Q: What does ML-DFT-HSE06 give for triclinic HgMg2GeO4 (P-1, no. 2)?
A: The predicted bandgap energy is 1.61 eV.